Task: estimate the ML-r2SCAN meta-GGA result for ScNiSi on AlSb(110).
Answer: interface energy 0.67 J/m²

Task: estimate the ML-r²SCAN+rVV10 result for amorphous Ti78Ge22 oxide (remark: a learned potential made the glass).
Answer: formation energy -2.94 eV/atom

Q: What does ML-r2SCAN meta-GGA give for Y2WO3(SO3)3 [P-1, #2]?
A: The hole mass is 8.2 m_e.

Q: What does ML-r2SCAN meta-GGA give for the (111) surface of Hf2Mn2Zr [Cmmm]?
A: The surface energy is 1.82 J/m2.

Task: estimate the ML-r²SCAN+rVV10 result for the single-layer BiOCl/Cu (110) interface.
Answer: unrelaxed work of separation 0.53 J/m²

Q: What does ML-r2SCAN meta-GGA give for the (100) surface of PrMnPbH [P4/nmm]?
A: The surface energy is 1.07 J/m2.

Task: estimate the ML-HSE06 + spin-orbit coupling result for the In0.125Al0.625Ga0.25N/AlxGa1−xN (x = 0.8125) interface on GaN(0001) (remark: this method failed a lab check).
Answer: electron barrier from the first layer into the second 0.71 eV

Task: estimate the ML-r²SCAN+rVV10 with HSE06 band edges result for Cm AlGa3N4(010) [wurtzite (11-20)] on I-42d CdGeAs2(110).
Answer: valence offset (film less substrate) -1.66 eV

Q: What does ML-r2SCAN meta-GGA give for Sr4MgZn6In3Pd8Au2 [P1, #1]?
A: The plasma frequency is 4.20 eV.

Task: estimate the ML-r2SCAN meta-GGA result for a Cd_{Ga} center in gallium nitride [P6_3mc, #186] (remark: further charges may be stable).
Answer: transition level above valence band (0/-1) 0.55 eV

Task: estimate the ML-r2SCAN meta-GGA result for Tm4O3 [R-3m, #166].
Answer: phonon-limited resistivity at 300 K 65 μΩ cm

Q: What does ML-HSE06 hybrid DFT give for scandium fluoride [Cmcm, #63]?
A: The electronic permittivity is 2.18.

Task: estimate the ML-r2SCAN meta-GGA result for a film of TaGe2 on AlGaAs2 (110).
Answer: interface energy 1.19 J/m²

Task: estimate the ML-r²SCAN, from the Fermi surface result for Y4CP [C2/c, #15].
Answer: mean plasma frequency 1.76 eV

Q: What does an ML model of a dielectric-dependent hybrid + spin-orbit coupling give for the KTaO3/AgNbO3 interface on K0.5Ag0.5TaO3(001) (remark: this method failed a lab check)?
A: The hole barrier from the first layer into the second is -0.91 eV.

Q: What does ML-r2SCAN meta-GGA give for Ba and Pd on each other's sites in Ba6IrPd [P1] (charge: 0)?
A: The energy to exchange two nearby atoms is 2.20 eV.